Surrogate-model predictions

## monoclinic ZrO<sub>2</sub> (P2<sub>1</sub>/c, no. 14), B<sub>Zr</sub>–Re<sub>Zr</sub> pair
ML-estimated DFT-HSE06 results
remark: shallow levels aren't counted
transition level above valence band (0/-1): 3.98 eV

## beta-SiC, Cl<sub>C</sub>–Cl<sub>C</sub> pair
surrogate DFT-HSE06 results
remark: shallow levels aren't counted
transition level above valence band (+6/+4): 0.26 eV

## beta-Ga2O3 (C2/m), B on Ga's site next to interstitial Ga
ML-predicted DFT-HSE06 results
remark: shallow levels aren't counted
transition level above valence band (+3/+1): 3.38 eV

## α-Al2O3 (R-3c), Mn on Al's site next to Ta on Al's site
surrogate DFT-HSE06 results
remark: shallow levels aren't counted
transition level above valence band (-3/-4): 8.11 eV

## monoclinic HfO<sub>2</sub> (P2<sub>1</sub>/c, no. 14), V<sub>O</sub>–Li<sub>i</sub> pair
ML-DFT-HSE06 results
remark: shallow levels aren't counted
transition level above valence band (0/-1): 5.16 eV

## wurtzite GaN (P6<sub>3</sub>mc, no. 186), Cd<sub>Ga</sub>–Re<sub>Ga</sub> pair
ML-estimated DFT-HSE06 results
remark: shallow levels aren't counted
transition level above valence band (0/-1): 2.98 eV

## bixbyite In<sub>2</sub>O<sub>3</sub> (Ia-3, no. 206), Mg<sub>In</sub>–Na<sub>In</sub> pair
surrogate DFT-HSE06 results
remark: shallow levels aren't counted
transition level above valence band (0/-1): 1.08 eV

## diamond cubic Si (Fd-3m, no. 227), F<sub>i</sub>–Ni<sub>i</sub> pair
ML-estimated DFT-HSE06 results
remark: shallow levels aren't counted
transition level above valence band (+1/-1): 0.73 eV

## ceria (CeO<sub>2</sub>) (Fm-3m, no. 225), As<sub>Ce</sub>–Zn<sub>Ce</sub> pair
ML-predicted DFT-HSE06 results
remark: shallow levels aren't counted
transition level above valence band (-1/-3): 2.83 eV

## cubic diamond (C), Be<sub>C</sub>–Cu<sub>i</sub> pair
ML-estimated DFT-HSE06 results
remark: shallow levels aren't counted
transition level above valence band (+1/0): 0.56 eV

## α-quartz SiO<sub>2</sub> (P3<sub>2</sub>21, no. 154), Al<sub>Si</sub>–Lu<sub>Si</sub> pair
ML-estimated DFT-HSE06 results
remark: shallow levels aren't counted
transition level above valence band (0/-1): 1.76 eV

## cubic Sc2O3 (Ia-3), Zr on Sc's site next to interstitial C
ML-DFT-HSE06 results
remark: shallow levels aren't counted
transition level above valence band (+5/+3): 2.08 eV

## zincblende ZnS, H<sub>i</sub>–N<sub>i</sub> pair
ML-DFT-HSE06 results
remark: shallow levels aren't counted
transition level above valence band (+2/+1): 0.08 eV

## alpha-SnO (P4/nmm, no. 129), Si<sub>Sn</sub>–Fe<sub>i</sub> pair
ML-DFT-HSE06 results
remark: shallow levels aren't counted
transition level above valence band (+2/+1): 0.59 eV

## zincblende GaAs (F-43m, no. 216), Zn<sub>Ga</sub>–Ni<sub>i</sub> pair
ML-DFT-HSE06 results
remark: shallow levels aren't counted
transition level above valence band (0/-1): 0.57 eV

## w-AlN, C<sub>N</sub>–Fe<sub>Al</sub> pair
surrogate DFT-HSE06 results
remark: shallow levels aren't counted
transition level above valence band (+4/+1): 0.56 eV

## h-BN (P6<sub>3</sub>/mmc, no. 194), Mg<sub>B</sub>–Na<sub>i</sub> pair
estimated DFT-HSE06 results
remark: shallow levels aren't counted
transition level above valence band (+1/0): 1.05 eV

## rutile TiO<sub>2</sub> (P4<sub>2</sub>/mnm, no. 136), Ca<sub>Ti</sub>–Co<sub>i</sub> pair
surrogate DFT-HSE06 results
remark: shallow levels aren't counted
transition level above valence band (+1/0): 1.04 eV

## hafnon (HfSiO<sub>4</sub>), Cd<sub>Hf</sub>–K<sub>Si</sub> pair
ML-predicted DFT-HSE06 results
remark: shallow levels aren't counted
transition level above valence band (0/-1): 1.27 eV

## tetragonal rutile SnO<sub>2</sub>, Ca<sub>Sn</sub>–Na<sub>Sn</sub> pair
ML-predicted DFT-HSE06 results
remark: shallow levels aren't counted
transition level above valence band (0/-1): 0.91 eV

## Si2N2O (Cmc21), Sn on Si's site next to Sr on Si's site
ML-DFT-HSE06 results
remark: shallow levels aren't counted
transition level above valence band (0/-1): 2.1 eV

## HfZrO4 (Pc), Sr on Hf's site next to interstitial Zr, an ordered alloy
surrogate DFT-HSE06 results
remark: shallow levels aren't counted
transition level above valence band (-2/-3): 5.25 eV

## molybdenite (MoS<sub>2</sub>) (P6<sub>3</sub>/mmc, no. 194), K<sub>Mo</sub>–Sr<sub>Mo</sub> pair
ML-predicted DFT-HSE06 results
remark: shallow levels aren't counted
transition level above valence band (0/-1): 0.31 eV

## wurtzite BeO (P6<sub>3</sub>mc, no. 186), Zr<sub>Be</sub>–V<sub>O</sub> pair
estimated DFT-HSE06 results
remark: shallow levels aren't counted
transition level above valence band (0/-1): 6.93 eV